About these data: all values are estimated by a machine-learned model of the named method and are neither calculated nor measured. Some random noise has been added.

For a system consisting of Sb on the Si sublattice at the interface of Si(111) with an overlayer of ZrPt3 (remark: an idealized interface), the ML-estimated r2SCAN dopant segregation energy (positive if the dopant prefers the semiconductor interior to every interface site) is about -0.5 eV.
For a system consisting of F at an interstitial site at the interface of Y5Ge3 (Mn5Si3 type) on Si(001) (remark: an idealized interface), the ML-estimated r2SCAN bulk-to-interface transfer energy (dopant energy at the best interface site minus that in the semiconductor) is -1.81 eV.
Note on an interstitial H atom at the interface of Si(111) with an overlayer of Hf5Ge3 (remark: an idealized interface): interfacial segregation energy (energy at the preferred interface site, taking the semiconductor interior as zero) with ML-estimated r2SCAN is -1.3 eV.
The ML-estimated HSE06 prediction for the pair binding energy of Au substituting for La with a vacancy on the O sublattice as its nearest neighbour in LaAlO3 (remark: all defects neutral) is 5.8 eV.
For the pair binding energy (energy of the isolated neutral defects minus that of the neutral pair) of the H_Se substitutional defect in the first coordination shell of an extra W atom on the monolayer in monolayer WSe2, ML-estimated HSE06 yields about 1.84 eV.
Density functional theory with ML-estimated r2SCAN puts the segregation energy (minimum dopant energy over interface sites minus its energy within the semiconductor) for Bi at a site normally held by Si where CaGe2 meets Si(111) (remark: an idealized interface) at -1.7 eV.
Modelling a vacant site bordered by one Mg in substitutional positions in Si after capturing interstitial O with ML-estimated HSE06, one finds that the trap binding energy (last interstitial only, all species neutral, positive if trapped) is 2.7 eV.
What does ML-estimated r2SCAN+rVV10 give for the relaxed work of adhesion of the Pb(111)/B-ended TaB2(0001) (aluminium diboride structure) interface after the addition of Mn at an areal density of 2.7 nm^-2 (remark: this method has passed no lab check, and failed one on pairs that react)? 1.9 J/m2.
The short answer is that the ML-estimated HSE06 pair binding energy for the nearest-neighbour pair of Be on the Ge sublattice and As at a site normally held by Si in SiGe, ordered as zinc blende (the real alloy is random) (remark: all defects neutral) is about 1.9 eV.
What does ML-estimated HSE06 give for the association energy (energy released on pairing, with all species neutral) of a complex of substitutional O and one Mg atom in place of a host Si atom at nearest-neighbour separation in Si (Fd-3m)? about 2.9 eV.
Turning to a single C atom replacing Zn immediately neighbouring Mo occupying one Zn site in ZnS, the ML-estimated HSE06 pair stabilization energy (energy saved by combining two neutral defects into a neutral complex) amounts to 1.1 eV.
Modelling a defect pair in wurtzite GaN with H at a site normally held by N next to an extra W atom between lattice sites with ML-estimated HSE06, one finds that the pairing energy (isolated neutral defects minus neutral pair, positive if bound) is about 4.0 eV.
The neutral complex binding energy for the nearest-neighbour pair of one H atom in place of a host O atom and Au at a site normally held by Al in rhombohedral LaAlO3, according to ML-estimated HSE06, is about 3.2 eV.
